Learned estimates of DFT results for real and hypothetical materials:

Calculations on F6Li2O16SiW4Zn4 [#12] with ML-r²SCANh (remark: without LO-TO splitting) yield a highest optical phonon frequency at Γ of 1009 cm⁻¹.

Calculations on C2CdK2O6 [#166] with ML-DFT-r2SCAN (remark: without LO-TO splitting) yield a highest optical phonon frequency at Γ of 1437 cm⁻¹.

Calculations on Ag2GeHgS3Te [#8] with ML-r²SCAN+rVV10 (remark: without LO-TO splitting) yield a highest optical phonon frequency at Γ of 374 cm⁻¹.

With ML-DFT-r2SCAN, we obtain for Ba4La3O15Sr2Y3 [#81] (remark: without LO-TO splitting) a highest optical phonon frequency at Γ of 580 cm⁻¹.

Calculations on RbCa(CO3)F [P-62m] with ML-DFT-r2SCAN (remark: without LO-TO splitting) yield a highest optical phonon frequency at Γ of 1484 cm⁻¹.

With ML-r²SCAN+rVV10, we obtain for Sr7ZnSn7Se15 [P3] (remark: without LO-TO splitting) a highest optical phonon frequency at Γ of 212 cm⁻¹.

With ML-DFT-r2SCAN, we obtain for AcBaO6ScZr [#1] (remark: without LO-TO splitting) a highest optical phonon frequency at Γ of 742 cm⁻¹.

Calculations on As2CdHfO8 [#119] with ML-DFT-r2SCAN (remark: without LO-TO splitting) yield a highest optical phonon frequency at Γ of 921 cm⁻¹.

Calculations on Al2STe2 [#169] with ML-r²SCANh (remark: without LO-TO splitting) yield a highest optical phonon frequency at Γ of 462 cm⁻¹.

With ML-r²SCAN+rVV10, we obtain for Mg4SiP4 [P42/nmc] (remark: without LO-TO splitting) a highest optical phonon frequency at Γ of 479 cm⁻¹.

Calculations on O6ScSnTa [#102] with ML-DFT-r2SCAN (remark: without LO-TO splitting) yield a highest optical phonon frequency at Γ of 818 cm⁻¹.

Calculations on AgBr16La3Na3Y [#13] with ML-r²SCAN+rVV10 (remark: without LO-TO splitting) yield a highest optical phonon frequency at Γ of 210 cm⁻¹.